Machine-learning estimates (not first-principles results).

crystal; symmetry; method; rigidity modulus [GPa]
CuTaNbTe4; Pm; ML-PBEsol; 33.8